ML-r²SCAN+rVV10 gives Mg3PN (Pnma) an incompressibility of 98 GPa.